Estimates from a network trained on simulations for real and hypothetical materials (not first-principles results).

Calculations on Co6 La1 Sc1 Y4 (R-3m, no. 166) with ML-r2SCAN yield a volume-normalised absorption cross-section of a small spherical particle in water over 400–700 nm of 14.4 μm²/μm³.
With ML-HSE06, we obtain for Au2 Cl8 Mg1 (I-4, no. 82) an estimated band-gap energy (incl. SOC) of 2.71 eV.
With ML-r2SCAN, we obtain for AuSiAsS (R3m) a m$_e$* along c of 0.260 mₑ.
Calculations on Mo4 Ti4 V3 (C2/m, no. 12) with ML-r2SCAN yield a single-crystal elastic constant C12 of 128 GPa.